Estimated by a model fitted to DFT

{"compound": "LuIr2(100)/ZrB12(100) interface", "method": "surrogate r2SCAN+rVV10", "work of separation [J/m²]": 4.87}
{"compound": "IrSb3(110)/CaF2(110) interface", "method": "surrogate r2SCAN+rVV10", "work of separation [J/m²]": 0.49}
{"compound": "Pm-3m ScAl3(100) on Amm2 KNbO3(010)", "method": "surrogate r2SCAN+rVV10", "remark": "this method failed a lab check: work of separation", "work of separation [J/m²]": 1.36}
{"compound": "Y4C5(010)/SrMg2As2(0001) interface", "method": "surrogate r2SCAN+rVV10", "remark": "this method failed a lab check: work of separation", "work of separation [J/m²]": 1.65}